Estimates, from a fitted model

For each compound: ML-estimated highest Γ-point phonon frequency [THz]; ML-estimated melting point [K]; ML-estimated bulk modulus [gigapascals]
AgSCl7 | 17.0, 306, 11
V₄SiS₈ | 15.8, 1634, 90
Ba6RuO8 (Fm-3m) | 14.8, 1796, 80
CSeBrF₃ | 37.3, 290, 9
TbBiO3 | 18.3, 1698, 90
NiS₀.₉Se₁.₁ | 12.2, 1084, 80
Ba₇CaAl₃F₂₅ | 17.9, 1280, 59
Si₂TeO₇ | 33.0, 1248, 65
Cs₆Rb₆Pr₂Pd₃Cl₃₀ | 9.88, 713, 14
Li₂BNi₃O₈ | 30.5, 1129, 90
RbTaSi₃O₉ | 34.9, 1717, 78
NaSi2P3 | 16.4, 1273, 53
BaLi₂Se₂ | 10.4, 1554, 38
NiGe₁.₆Si₀.₄ | 9.27, 1017, 130
LiFe(CrO4)2 (C2/c) | 28.3, 986, 51
ZnSe0.9S0.1 | 8.52, 1693, 66
Hg₀.₉₉Zn₀.₀₁O | 18.2, 841, 46
Zr₃CSe₃ | 14.9, 2006, 80
SnMoS₄ | 12.3, 1151, 42
Zn₂In₃S₃ | 9.24, 1066, 49
LaNb₅O₁₂ (R3̄m) | 24.1, 1871, 160
Zr₅S₄ | 10.1, 2134, 110
YAg₃Te₃ | 5.12, 1208, 44
K₂Mg(PbO₃)₂ | 18.5, 1238, 68
Co₃P₁.₈N₀.₂O₈ | 39.1, 1380, 90
Cd2AlIn3S8 (R-3m) | 11.9, 1374, 80
Mg₂As₀.₉P₁.₁O₇ (C2/m) | 36.3, 1516, 110
Ca₂FeTeO₆ | 22.2, 1792, 160
Sr₀.₃₆Ba₁.₆₄MnFeO₅.₅ | 20.7, 1743, 120
BiNO4 | 43.9, 763, 51
P2Sn3S8 | 17.7, 857, 20
Y₂SrNiO₅ | 23.0, 2280, 140